IrAsSe (Pmn2₁) (at 300 kelvin) was studied in ML-r2SCAN, where its heat-capacity-weighted mean anharmonic linewidth relative to frequency (%) equals 0.23.
Within ML-r²SCAN+rVV10, ordered GeTe₀.₅Se₀.₅ (R3m) (at 300 kelvin) is found to have a heat-capacity-weighted mean anharmonic linewidth relative to frequency (%) of 2.22.
LiFeF4 (P21/c) (at 300 K) was studied in ML-r²SCAN+U, where its heat-capacity-weighted mean anharmonic linewidth relative to frequency (%) equals 5.68.
antimonous chloride (SbCl₃) (R-3) (at 300 kelvin) was studied in ML-r²SCAN+U+rVV10, where its heat-capacity-weighted mean anharmonic linewidth relative to frequency (%) equals 7.16.
Ba₃Sn₅Te₂Se₉ (Cmce) (at 300 kelvin) was studied in ML-r²SCAN+rVV10, where its heat-capacity-weighted mean anharmonic linewidth relative to frequency (%) equals 4.37.
Within ML-r2SCAN, RbIn₄B₉W₂O₂₆ (C2/c) (at 300 kelvin) is found to have a heat-capacity-weighted mean anharmonic linewidth relative to frequency (%) of 2.07.
Ge₈Bi₂Se₈S₃ (C2/c) (at 300 kelvin) was studied in ML-r²SCAN+rVV10, where its heat-capacity-weighted mean anharmonic linewidth relative to frequency (%) equals 4.03.
Tl2UPu2S6 (C2/m) (at 300 K) was studied in ML-r²SCAN+rVV10, where its heat-capacity-weighted mean anharmonic linewidth relative to frequency (%) equals 3.53.
MgZr(VO4)2 (C2/m) (at 300 K) was studied in ML-r2SCAN, where its heat-capacity-weighted mean anharmonic linewidth relative to frequency (%) equals 2.65.
La₂SeO₆ (P2₁2₁2₁) (at 300 kelvin) was studied in ML-r2SCAN, where its heat-capacity-weighted mean anharmonic linewidth relative to frequency (%) equals 2.09.
Within ML-r²SCAN+rVV10, AgScTe₂ (R-3m) (at 300 kelvin) is found to have a heat-capacity-weighted mean anharmonic linewidth relative to frequency (%) of 6.96.
ordered Al₀.₂In₀.₅Ga₀.₃Sb (P2₁/c) (at 300 kelvin) was studied in ML-r²SCAN+rVV10, where its heat-capacity-weighted mean anharmonic linewidth relative to frequency (%) equals 0.87.
Within ML-r²SCAN+U, NaSrMn₂(HPO₄)₂(PO₄) (C2/c) (at 300 kelvin) is found to have a heat-capacity-weighted mean anharmonic linewidth relative to frequency (%) of 3.45.
RbK₆(BO₃)₂F (Pnma) (at 300 kelvin) was studied in ML-r2SCAN, where its heat-capacity-weighted mean anharmonic linewidth relative to frequency (%) equals 7.51.
Ag₂ZrTeHS (C2/m) (at 300 kelvin) was studied in ML-r2SCAN, where its heat-capacity-weighted mean anharmonic linewidth relative to frequency (%) equals 6.09.
YAcC₂O₇ (C2) (at 300 kelvin) was studied in ML-r2SCAN, where its heat-capacity-weighted mean anharmonic linewidth relative to frequency (%) equals 4.43.
Tl₃YBr₆ (R-3) (at 300 kelvin) was studied in ML-r²SCAN+rVV10, where its heat-capacity-weighted mean anharmonic linewidth relative to frequency (%) equals 7.89.
RbTm₅Te₈ (C2/m) (at 300 kelvin) was studied in ML-r2SCAN, where its heat-capacity-weighted mean anharmonic linewidth relative to frequency (%) equals 2.79.
Within ML-r2SCAN, La2Sc2O5 (Pnnm) (at 300 K) is found to have a heat-capacity-weighted mean anharmonic linewidth relative to frequency (%) of 2.20.
Within ML-r2SCAN, BaGe(AlO₃)₂ (R-3) (at 300 kelvin) is found to have a heat-capacity-weighted mean anharmonic linewidth relative to frequency (%) of 1.44.
Within ML-r2SCAN, Be6Si4CO12 (I-43m) (at 300 K) is found to have a heat-capacity-weighted mean anharmonic linewidth relative to frequency (%) of 0.35.
Within ML-r²SCAN+U, ordered Ba₀.₅Sr₀.₅Cu₂F₆ (Cc) (at 300 kelvin) is found to have a heat-capacity-weighted mean anharmonic linewidth relative to frequency (%) of 5.84.
Ba₂BN₂I (P2₁/m) (at 300 kelvin) was studied in ML-r2SCAN, where its heat-capacity-weighted mean anharmonic linewidth relative to frequency (%) equals 3.00.
Within ML-r²SCAN+rVV10, Rb₄VRe₆BiS₁₇ (P-6m2) (at 300 kelvin) is found to have a heat-capacity-weighted mean anharmonic linewidth relative to frequency (%) of 1.40.
TlPt2S3 (P-3m1) (at 300 K) was studied in ML-r2SCAN, where its heat-capacity-weighted mean anharmonic linewidth relative to frequency (%) equals 1.38.
GaCrPO₆ (P4₂nm) (at 300 kelvin) was studied in ML-r²SCAN+U, where its heat-capacity-weighted mean anharmonic linewidth relative to frequency (%) equals 1.73.
BiSc15O24 (C2) (at 300 K) was studied in ML-r2SCAN, where its heat-capacity-weighted mean anharmonic linewidth relative to frequency (%) equals 2.02.
Within ML-r2SCAN, Cd₂O₂(CCl₂) (P-3m1) (at 300 kelvin) is found to have a heat-capacity-weighted mean anharmonic linewidth relative to frequency (%) of 6.37.
Within ML-r²SCAN+U, Ca₃ZnWO₆ (P-42m) (at 300 kelvin) is found to have a heat-capacity-weighted mean anharmonic linewidth relative to frequency (%) of 4.04.
Within ML-r²SCAN+U, CaBe14CoO16 (P4/mmm) (at 300 K) is found to have a heat-capacity-weighted mean anharmonic linewidth relative to frequency (%) of 1.01.
TlLa2CuSe4 (Cmcm) (at 300 K) was studied in ML-r²SCAN+rVV10, where its heat-capacity-weighted mean anharmonic linewidth relative to frequency (%) equals 4.14.
Zn₃CoS₄ (P-43m) (at 300 kelvin) was studied in ML-r2SCAN, where its heat-capacity-weighted mean anharmonic linewidth relative to frequency (%) equals 1.01.